1. trigonal Zn35Fe5Cu8 (#156), (01-11) facet: an ML model of the study of adsorption in HSE06+D4 (starting from r2SCAN's structures) energy of adsorption of CO from the D4-corrected HSE06 hybrid functional -1.6 eV
2. cubic Pb2YRuO6 (#225), (210) facet: ML-DFT (r2SCAN) ionization potential (IP) 4.4 eV
3. tetragonal Nd2TiVO6 (#87): ML-hybrid DFT (HSE06) (remark: 4f levels left out) estimated VBM–CBM gap 1.4 eV
4. monoclinic NH4NaPO3F·H2O (#7): ML-r2SCAN+rVV10 hole eff. mass 18 m₀
5. Hf2Si/Ge(110) metal-semiconductor junction: ML-r2SCAN with HSE06 band edges (remark: this method failed a lab check) electron injection barrier 0.5 eV
6. (In2O3)0.439(WO3)0.561 glass: ML-r2SCAN+rVV10 (remark: a learned potential made the glass) mass density ρm 6.7 g cm⁻³
7. monoclinic Cr7AlO12 (#15): ML-hybrid DFT (HSE06) ε∞ 4.8
8. rhombohedral RaTiO3 (#148): ML-r2SCANh ε∞ 4.2
9. monoclinic MgMoO4 (#12), S_O defect, in the growth environment that most promotes this defect: ML-r2SCAN with HSE06 band edges (remark: further charges may be stable) E_form (EF at midgap) 1.7 eV
10. rhombohedral SrCrCl3 (#148): ML-hybrid DFT (HSE06) estimated VBM–CBM gap 1.8 eV
11. Ga3AgTeAs2Se (P-1), (-122) surface, from the bulk band edges: ML-hybrid DFT (HSE06) ionization potential (IP) 5.3 eV
12. 38La2O3·35B2O3·27Na2O glass: ML-DFT (r2SCAN) (remark: a learned potential made the glass) static dielectric constant 14